Machine-learning estimates, not calculations

* Ag(100) (Fm-3m) with a WB2(10-12) (P63/mmc) overlayer: ML-r²SCAN+rVV10 interfacial work of separation 2.6 J m-2
* BaI2(101) (Pnma) with a TaN(10-10) (P-62m) overlayer: ML-r²SCAN+rVV10 (remark: this method failed a lab check: work of separation) interfacial work of separation 1.2 J m-2
* Mg(10-10) (P63/mmc) with a Ru(10-11) (P63/mmc) overlayer: ML-r²SCAN+rVV10 interfacial work of separation 3.05 J m-2
* Si(110) (Fd-3m) with a Hf3Te2(001) (I4/mmm) overlayer: ML-r²SCAN+rVV10 (remark: this method failed a lab check: work of separation) interfacial work of separation 0.59 J m-2
* ZrTe(11-20) (P-6m2) with a PtTe(0001) (R-3m) overlayer: ML-r²SCAN+rVV10 interfacial work of separation 1.18 J m-2
* FeGa3(111) (P42/mnm) with a TaB(001) (Cmcm) overlayer: ML-r²SCAN+rVV10 (remark: this method failed a lab check: work of separation) interfacial work of separation 3.42 J m-2
* Co2MnGe(110) (Fm-3m) with an YSi2(11-20) (P6/mmm) overlayer: ML-r²SCAN+rVV10 interfacial work of separation 2.92 J m-2
* SrMoO4(001) (I41/a) with a V3Sn(100) (Pm-3n) overlayer: ML-r²SCAN+rVV10 (remark: this method failed a lab check: work of separation) interfacial work of separation 1.6 J m-2
* Sr(111)/IrO2(100): ML-r²SCAN+rVV10 (remark: this method has passed no lab check, and failed one on pairs that react) interfacial work of separation 3.93 J m-2
* Nb(110)/C49-structured TiSi2(001): ML-r²SCAN+rVV10 (remark: this method has passed no lab check, and failed one on pairs that react) interfacial work of separation 4.22 J m-2
* AgYTe2(100) (P-421m) with a HfSi(001) (Pnma) overlayer: ML-r²SCAN+rVV10 (remark: this method failed a lab check: work of separation) interfacial work of separation 1.3 J m-2
* Nb6C5(021) (C2/m) with an YGa2(10-11) (P6/mmm) overlayer: ML-r²SCAN+rVV10 interfacial work of separation 2.47 J m-2
* Ca(111) on SrMoO3(110) (cubic perovskite structure): ML-r²SCAN+rVV10 (remark: this method has passed no lab check, and failed one on pairs that react) interfacial work of separation 1.86 J m-2
* P6/mmm HfB2(10-11) on P63/mcm Nb5N6(0001): ML-r²SCAN+rVV10 interfacial work of separation 2.73 J m-2
* Hf3Ge2(110) (P4/mbm) with a PrMg2(110) (Fd-3m) overlayer: ML-r²SCAN+rVV10 interfacial work of separation 2.75 J m-2
* BaCu2O2(001) (I41/amd) with a Fe(100) (Im-3m) overlayer: ML-r²SCAN+rVV10 (remark: this method failed a lab check: work of separation) interfacial work of separation 1.33 J m-2
* LaAsTe(101) (Pnma) with an Al(110) (Fm-3m) overlayer: ML-r²SCAN+rVV10 (remark: this method failed a lab check: work of separation) interfacial work of separation 0.77 J m-2
* Y5Ge3(10-10) (P63/mcm) with a TiAl3(101) (I4/mmm) overlayer: ML-r²SCAN+rVV10 interfacial work of separation 2.54 J m-2
* Fd-3m NdPt2(100) on Pm-3m CuAu3(100): ML-r²SCAN+rVV10 interfacial work of separation 3.09 J m-2
* Ta2C(0001) (P-3m1) with a V5Si3(101) (I4/mcm) overlayer: ML-r²SCAN+rVV10 interfacial work of separation 4.89 J m-2
* Sr2SnS4(010) (Ama2) with a Ta5Si3(110) (I4/mcm) overlayer: ML-r²SCAN+rVV10 (remark: this method failed a lab check: work of separation) interfacial work of separation 2.1 J m-2
* Fm-3m ThSe(100) on P21/m Ir4Si5(001): ML-r²SCAN+rVV10 interfacial work of separation 2.13 J m-2
* BaZnOS(110) (Cmcm) with a PtO2(010) (Pnnm) overlayer: ML-r²SCAN+rVV10 interfacial work of separation 1.41 J m-2
* Mo2N(101) (I41/amd) with a Ti3AlN(111) (Pm-3m) overlayer: ML-r²SCAN+rVV10 interfacial work of separation 4.5 J m-2